Estimated by a model fitted to DFT

Task: estimate the ML-estimated HSE06 result for the gallium–magnesium complex (Ga_As–Mg_Ga) in zinc-blende GaAs.
Answer: E_bind for Ga_As^{-} + Mg_Ga^{-} → (Ga_As-Mg_Ga)^{2-} (> 0 is attractive) -0.32 eV

Task: estimate the ML-estimated HSE06 result for the fluorine–sodium complex (F_O–Na_i) in rutile (TiO2).
Answer: E_bind for F_O^{+} + Na_i^{+} → (F_O-Na_i)^{2+} (> 0 is attractive) -0.05 eV

Q: What does estimated HSE06 give for the tin–strontium complex (Sn_Si–Sr_Si) in orthorhombic Si2N2O [Cmc21]?
A: The E_bind for Sn_Si^{0} + Sr_Si^{0} → (Sn_Si-Sr_Si)^{0} (> 0 is attractive) is 0.66 eV.

Q: What does ML-predicted HSE06 give for Ta on Al's site next to interstitial Be in alpha-Al2O3 [R-3c]?
A: The E_bind for Ta_Al^{0} + Be_i^{2+} → (Ta_Al-Be_i)^{2+} (> 0 is attractive) is 0.91 eV.